Machine-learning estimates, not calculations

Formula	Theory	Remark	Result
monoclinic Gd3BiO3 (100) covered by tetragonal AlGaAs2 (100) [zincblende (110)]	surrogate r2SCAN+rVV10	-	work of separation per unit area 1.44 J m⁻²
tetragonal Nb3B2 (111) covered by cubic ScAl3 (110)	surrogate r2SCAN+rVV10	-	work of separation per unit area 3.5 J m⁻²
Cu3Au(111) on MgSiN2(100) (β-NaFeO2 structure)	surrogate r2SCAN+rVV10	this method failed its lab check	interface separation energy 1.72 J m⁻²
F-43m AlSb(110) on Pbcn Rh2O3(010)	surrogate r2SCAN+rVV10	-	work of separation per unit area 2.59 J m⁻²